Estimates, from a fitted model

# ML-estimated bulk modulus [GPa]; ML-estimated rigidity [GPa]
NO2PPb = 64, 40.0
gadolinium tantalum niobium oxide Gd3Ta0.03Nb0.97O7 = 132, 74
Y9ErAlBr3O15 = 118, 53
aluminum nitride AlN2 = 267, 225
Ba3Sc2O5Se (space group No. 123) = 87, 43.7
palladium platinum hydride Pd0.5Pt0.5H = 179, 43.5
strontium molybdenum sulfide Sr3Mo2S9 = 33.6, 16.0
Sn-Os compound Sn7Os3 = 130, 42.7
aluminum indium oxide Al1.36In0.64O3 = 198, 99
aluminum mercury oxide Al2HgO4 = 178, 62
Ba0.42Ni4Sb10.71Sn1.29 = 82, 42.9
Ga0.1Ge0.9 = 68, 40.4
Be3Ga2Si6O18 = 173, 73
Ti2BC0.44N0.56 = 228, 181
Ba2SeCl4 = 26.2, 12.8
calcium erbium fluoride Ca2ErF7 = 85, 41.4